Estimated by a model fitted to DFT

estimated r2SCAN+rVV10 predicts that Sr₂NI(11-20) on YCuS₂(001) has a work of separation of 0.73 J/m².
estimated r2SCAN+rVV10 gives FeSn(0001) on MgF₂(101) (remark: this method failed a lab check: work of separation) a work of separation of 0.63 J/m².
estimated r2SCAN+rVV10 gives P-3m1 Sc2C(01-11) on P63/mmc Tb(0001) a work of separation of 2.21 J/m².
estimated r2SCAN+rVV10 gives NdMg₂(110) on Lu(0001) a work of separation of 2.18 J/m².
estimated r2SCAN+rVV10 predicts that hexagonal MoTe₂(0001) on Pr₂O₂Te(101) has a work of separation of 0.32 J/m².
estimated r2SCAN+rVV10 gives NdOBr(001) on perovskite CaSnO₃(010) a work of separation of 0.46 J/m².
estimated r2SCAN+rVV10 predicts that LaGaO₃(001) on La₂Zr₂O₇(110) has a work of separation of 0.97 J/m².
estimated r2SCAN+rVV10 gives Be(10-11) on CuInSe₂(101) (remark: this method failed a lab check: work of separation) a work of separation of 1.3 J/m².
estimated r2SCAN+rVV10 predicts that LaSb(100) on RuO₂(110) has a work of separation of 2.38 J/m².
estimated r2SCAN+rVV10 gives Pnma Co2Si(100) on Fd-3m TiW(100) [bcc (100)] a work of separation of 5.96 J/m².
estimated r2SCAN+rVV10 gives Zr₂Si(001) on TaS₃(10-2) a work of separation of 3.07 J/m².
estimated r2SCAN+rVV10 gives P212121 ZnO2H2(001) on P42/mcm AgTaF6(001) a work of separation of 0.7 J/m².
estimated r2SCAN+rVV10 predicts that ZrS(001) on W₂C(111) has a work of separation of 2.1 J/m².
estimated r2SCAN+rVV10 gives Zr(10-11) on AlNbO₄(110) (remark: this method failed a lab check: work of separation) a work of separation of 2.73 J/m².
estimated r2SCAN+rVV10 gives Cu₃Au(100) on BaAg₅(11-21) a work of separation of 2.34 J/m².
estimated r2SCAN+rVV10 gives TiSi₂(010) [Fddd] on Mg₃Sb₂(10-11) (remark: this method failed a lab check: work of separation) a work of separation of 1.19 J/m².
estimated r2SCAN+rVV10 gives Ba₃SnO(100) on NdGa₂(10-11) a work of separation of 1.47 J/m².
estimated r2SCAN+rVV10 gives I4/mmm Na3PaF8(110) on Fm-3m CaF2(110) a work of separation of 0.56 J/m².
estimated r2SCAN+rVV10 gives P-3m1 Ta2C(01-11) on P42/mnm MgH2(101) (remark: this method failed a lab check: work of separation) a work of separation of 2.11 J/m².
estimated r2SCAN+rVV10 predicts that Fd-3m C(100) on Fm-3m Li2Se(111) has a work of separation of 0.72 J/m².
estimated r2SCAN+rVV10 predicts that Sn(110) on TaN(10-11) [P-6m2] has a work of separation of 3 J/m².
estimated r2SCAN+rVV10 gives SrMoO₄(001) on InPO₄(011) a work of separation of 1.17 J/m².
estimated r2SCAN+rVV10 predicts that Ag(110) on AlAsO₄(01-12) (remark: this method failed a lab check: work of separation) has a work of separation of 1.25 J/m².
estimated r2SCAN+rVV10 predicts that SrCaSi(100) on Ca₄Sb₂O(001) has a work of separation of 0.89 J/m².
estimated r2SCAN+rVV10 gives FeNi₃(110) on KNdTe₂(10-14) (remark: this method failed a lab check: work of separation) a work of separation of 1.59 J/m².
estimated r2SCAN+rVV10 predicts that P4/nmm HfSiS(001) on Fm-3m LaSb(100) has a work of separation of 0.45 J/m².
estimated r2SCAN+rVV10 gives ScAl₃(110) on YIr₂(100) a work of separation of 3.85 J/m².
estimated r2SCAN+rVV10 gives Nb₃Pt(100) on Cu₂GeTe₃(101) a work of separation of 3.2 J/m².
estimated r2SCAN+rVV10 gives Ca₃Ti₂O₇(100) on InGaP₂(001) [zincblende (100)] a work of separation of 1.23 J/m².
estimated r2SCAN+rVV10 gives a film of Al(111) on Sr-terminated SrHfO₃(101) (remark: this method failed a lab check: a work of adhesion's change between two substrates) a work of separation of 1.19 J/m².
estimated r2SCAN+rVV10 gives P2/c LuTaO4(010) on C2/c PrNbO4(22-1) a work of separation of 1.49 J/m².
estimated r2SCAN+rVV10 gives hexagonal Si₃N₄(10-10) on BiNbO₄(010) a work of separation of 2.18 J/m².